* Cs₂ScGaTe₄ (space group I4̄2m, #121): ML-r2SCAN+rVV10 K0 19.8 GPa
* Ca12Ga8P11N4 (space group Amm2): ML-r2SCAN intrinsic resistivity at 300 K 102 μΩ cm
* AcInGa₃Pt₈ (space group I4/mmm, #139), Pt–Ga antisite pair, charge: 0: ML-r2SCAN formation energy of a close antisite pair 1.47 eV
* Zr₂Fe₃Be (space group P3m1, #156): ML-r2SCAN ΔEf -0.14 eV per atom
* non-crystalline Hf₀.₆₃Nb₀.₁₅Al₀.₁₃Ti₀.₀₉O₂.₀₁: ML-r2SCAN+rVV10 (remark: a learned potential made the glass) tensile modulus 138 GPa
* AcMgMoP₂ (space group P3m1, #156): ML-r2SCAN estimated band gap 0.00 eV
* LaMn₂Sn₂ (space group P4/nmm, #129), Sn–Mn antisite pair, charge: 0: ML-r2SCAN formation energy of a close antisite pair 1.38 eV
* Ca₂TaWO₆ (space group R3, #146): ML-r2SCAN CBM effective mass 2.39 m_0
* non-crystalline Te₀.₈₅Ba₀.₁₅O₁.₈₅: ML-r2SCAN+rVV10 (remark: a learned potential made the glass) mass per unit volume 5.51 g/cm³
* (0 0 1) Sr₂Zn₃O₄Cl₂ surface (space group I4/mmm, #139), from the bulk band edges: ML-r2SCAN VBM depth below vacuum 5.95 eV
* SiS₂ (space group Ibam, #72), substitutional phosphorus impurity at the silicon site: ML-r2SCAN+rVV10 with HSE06 band edges (remark: further charges may be stable) (+1/0) CTL above the VBM 2.04 eV
* Ag3PaPu2S6 (space group C2/m): ML-HSE06 estimated band gap 0.04 eV